Learned estimates of DFT results for materials that may not exist (not simulated directly).

Task: estimate the ML-r²SCAN result for trigonal Ga2In4Sn3Ti3 in P3m1.
Answer: shear modulus G 35.3 GPa

Q: What does ML-r²SCAN give for the neutral O vacancy in orthorhombic O5TiY2 in Pnma (O-rich conditions)?
A: The defect formation enthalpy ΔHf is 6.08 eV.

Task: estimate the ML-r²SCAN+rVV10 result for amorphous Ta81Si19 oxide (remark: a learned potential made the glass).
Answer: modulus of elasticity in tension 85 GPa

Q: What does ML-r²SCAN+U+rVV10 give for rhombohedral Br6CeCl8Fe4 in R3 (remark: without LO-TO splitting)?
A: The maximum zone-center phonon frequency (no LO-TO splitting) is 325 cm⁻¹.

Task: estimate the ML model of a dielectric-dependent hybrid + SOC result for the β-AlGaO3–β-Al0.25In0.25Ga1.5O3 heterointerface on a (001) β-Al1.5In0.5O3 substrate (remark: this method failed a lab check).
Answer: valence band lineup (first layer measured from the second layer) -0.12 eV

Task: estimate the ML-HSE06 + SOC result for Al0.875Ga0.125As0.4375P0.5625/GaAs0.125Sb0.875 on GaAs(001) (remark: this method failed a lab check).
Answer: conduction band lineup (second layer measured from the first layer) 0.28 eV

Q: What does an ML model of a dielectric-dependent hybrid + SOC give for the Sr0.5Ca0.5SnO3–lead metastannate heterointerface on a (001) KTaO3 substrate (remark: this method failed a lab check)?
A: The conduction band lineup (second layer measured from the first layer) is -0.30 eV.

Task: estimate the ML-r²SCAN+rVV10 with HSE06 band edges result for the ruthenium aluminide (100) [Pm-3m]/SrMg2Sb2 (10-11) [P-3m1] interface (remark: this method failed a lab check).
Answer: φBn 0.37 eV

Task: estimate the ML-r²SCAN+rVV10 result for amorphous Sn-doped Ga2O3 (9 cation % Sn) (remark: a learned potential made the glass).
Answer: formation energy -1.97 eV/atom

Task: estimate the ML-r²SCAN+rVV10 with HSE06 band edges result for P63/mmc GaSe(0001) on P63/m Ba4Ta2O9(0001).
Answer: valence band lineup (film measured from the substrate) -0.61 eV

Q: What does an ML model of a dielectric-dependent hybrid + SOC give for the calcium titanate–calcium stannate heterointerface on a (001) SrTiO3 substrate (remark: this method failed a lab check)?
A: The conduction band lineup (second layer measured from the first layer) is 0.48 eV.

Q: What does ML-r²SCAN give for hexagonal F8In6Li4O4S3 in P63/m?
A: The effective mass (holes) is 4.1 m_e.

Q: What does ML-r²SCAN with hybrid band edges give for the Nb2Si2O9/indium phosphide interface (remark: a learned potential made the glass; this method failed a lab check)?
A: The electron injection barrier is 1.81 eV.

Q: What does ML-DD-RSH-CAM give for the O vacancy in monoclinic C2H7NO2S in P2/c (remark: further charges may be stable)?
A: The (+/0) charge transition level above the VBM is 3.08 eV.

Task: estimate the ML-RPBE result for the (0001) facet of hexagonal Ba3Te2 in P63/mmc.
Answer: RPBE-calculated nitrogen adsorption energy ΔE_N* -0.80 eV

Q: What does ML-r²SCAN give for orthorhombic GeSe3Sr4 in Amm2?
A: The enthalpy of formation is -1.87 eV/atom.

Q: What does ML-r²SCAN give for Gd4Te7 in P-4m2?
A: The K0 is 58 GPa.

Q: What does ML-r²SCAN+rVV10 give for the (100) facet of tetragonal As2SiTe4 in P42/m?
A: The VBM depth below vacuum is 4.99 eV.

Q: What does ML-HSE06 + SOC give for the GaAs0.6875Sb0.3125–In0.25Ga0.75As0.375Sb0.625 heterointerface on a (110) AlAs0.375Sb0.625 substrate (remark: this method failed a lab check)?
A: The valence band lineup (first layer measured from the second layer) is -0.16 eV.

Task: estimate the ML-r²SCAN+rVV10 with HSE06 band edges result for TiAl(101) on LaPO4(010) (monazite structure).
Answer: φBn 2.77 eV

Task: estimate the ML-HSE result for SnIr2O6 in P-31m.
Answer: estimated energy gap 0.00 eV

Q: What does ML-r²SCAN give for the (001) facet of monoclinic AlGaLa2O6 in C2/m?
A: The VBM depth below vacuum is 5.78 eV.

Task: estimate the ML-r²SCAN result for the (110) facet of orthorhombic AuNdSi in Imma.
Answer: work function 3.47 eV

Task: estimate the ML-r²SCAN result for La3Pt4Rh12Se9 in P4mm.
Answer: K0 137 GPa